Crystal; Symmetry; Functional; Result
Cu3GaTe4; P-43m, #215; ML-r2SCAN+rVV10; plasma frequency 3.9 eV
Y2HfNi4Fe2Si2; Immm, #71; ML-r²SCAN; plasma frequency 2.0 eV
Sc4YPt3; I41/a, #88; ML-r²SCAN; plasma frequency 1.9 eV
Y2MnAl5V6Os8Pt4; P-4m2, #115; ML-r²SCAN; plasma frequency 2.4 eV
SrCa2Au4; Immm, #71; ML-r²SCAN; plasma frequency 4.3 eV
Sr2InGa2As4; C2/m, #12; ML-r2SCAN+rVV10; plasma frequency 2.6 eV
Mg3Sc4SnRuPt8; Cm, #8; ML-r²SCAN; plasma frequency 3.7 eV
Li3Mg6Cu16As6Au3; Pm; ML-r²SCAN; plasma frequency 3.4 eV
Rh4GaGeAs2; Pm, #6; ML-r²SCAN; plasma frequency 3.8 eV
La3Rh2Al2; Pbcm, #57; ML-r²SCAN; plasma frequency 1.9 eV
Y6Al3SnRh11; Pm, #6; ML-r²SCAN; plasma frequency 2.9 eV
Sc7TiZn8PtN7; C2221, #20; ML-r²SCAN; intraband plasma energy at the r2SCAN level 3.2 eV
Au7GaBi2; P-4m2, #115; ML-r²SCAN; plasma frequency 4.7 eV
PdPMg3; P-42m, #111; ML-r2SCAN+rVV10; plasma frequency 3.8 eV
Zr4C3O; R-3m, #166; ML-r2SCAN, from the Fermi surface; average unscreened plasma frequency 4.3 eV
LaPd4Au2; I4/mmm, #139; ML-r²SCAN; plasma frequency 4.0 eV